ML-r²SCAN+rVV10 predicts that NH4PO2 (P21/c) has a longitudinal elastic wave velocity (vl) of 4.66 km s⁻¹.